Learned estimates of DFT results for known or invented materials (not simulated directly)

Ca8 In4 Nb1 S24 W3 (space group P1) by ML-r²SCAN+U and HSE06 => high-frequency dielectric constant 6.4
P212121 BaSiO3(001) on P41212 PtO2(100) by ML-r²SCAN+rVV10 (remark: this method failed a lab check) => interfacial work of separation 1.4 J m-2
Ba4Ga5Ge2 (space group P2/m) by ML-r2SCAN => estimated band-gap energy 0.0 eV
O1 Sb2 Y4 (space group I4/mmm), O(i) diffusion, path: the easiest by ML-r²SCAN on a learned potential's paths => Em 1.1 eV
crystalline Ti3Pt on amorphous Al2O3 by ML-r2SCAN (remark: a learned potential made the glass; this method failed a lab check) => eWF 3.9 eV
lead (001)/Ca-ended calcium stannate (010) (orthorhombic perovskite structure) stack by ML-r²SCAN+rVV10 with HSE06 band edges => n-SBH 0.8 eV
interface of In0.25Ga0.75Sb with indium phosphide, strained to Al0.1875Ga0.8125Sb (001) by ML-HSE06 with spin–orbit coupling (remark: this method failed a lab check) => ΔEc (InP relative to In0.25Ga0.75Sb) -0.3 eV
a-Ge14Si28Te45S13 (at.%) by ML-r²SCAN+rVV10 (remark: a learned potential made the glass) => dens. 4.1 g cm⁻³
Al2 Mg1 O5 Sr1 (space group C2/c), (11-1) facet by ML-r2SCAN => valence band maximum below the vacuum level 5.4 eV
amorphous Al55B28Na14Ga3 oxide by ML-r²SCAN+rVV10 (remark: a learned potential made the glass) => Young's modulus E 86 GPa
P63/mmc InSe(0001) on I-42d AgAlTe2(101) by ML-r²SCAN+rVV10 (remark: this method failed a lab check) => interfacial work of separation 0.2 J m-2
Ac6 Cl4 Dy4 Se7 (space group C2) by ML-r²SCAN+rVV10 (remark: 4f levels left out) => estimated band-gap energy 0.0 eV